Approximate values: calculated results with some random noise added.

For a system consisting of the Cu Σ3(111) grain boundary (structure 2, 6-fold supercell) with C at interstitial site 1, the approximate LDA (Quantum ESPRESSO, on a learned potential's structure) per-defect segregation energy is about -0.34 eV.
Here the binding energy of the complex (positive if bound) for neutral defects for Be on Ga's site next to a vacancy of In in CuAu-I ordered InGaAs2 (P-4m2, an ordered alloy) (remark: Be_Ga–v_In(0) can rearrange into a lower defect; the host may rearrange around Be_Ga–v_In(0); Be_Ga–v_In can rearrange into a lower defect; v_In can rearrange into a lower defect) is given by approximate HSE06 as about 0.5 eV.
Estimated migration barrier within the (0 0 1) plane for ruthenium hopping between interstitial positions in hexagonal boron nitride (P6₃/mmc, doubly positive) (approximate r²SCAN): 2.36 eV.
What does approximate r²SCAN give for the E_seg,min of Rh with Si in solid solution (700 K)? about -1.28 eV.
